Estimated by a model fitted to DFT

estimated DFT-HSE06 run on monoclinic hafnium oxide [No. 14], Mn–Si complex (Mn(i)–Si(Hf)) finished: pair binding energy for neutral pair from neutral constituents (> 0 is attractive) = 1.29 eV